Predictions of a model fitted to DFT (not calculations):

## Zr₆Nb₄Fe₂N₂O₇ in P4mm, #99, (111) surface
ML-r2SCAN results
surface energy γ: 1.86 J/m²

## Mg₃PtN in Pm3̄m, #221, (211) surface
ML-PBEsol results
surface energy γ: 1.32 J/m²

## C₈H₅BrN₄ in P2₁/c, #14, (111̄) surface
ML-r²SCAN+rVV10 results
surface energy γ: 0.15 J/m²

## Ni₂AuZn in P4/mmm, #123, (101) surface
ML-r²SCAN+rVV10 results
surface energy γ: 1.94 J/m²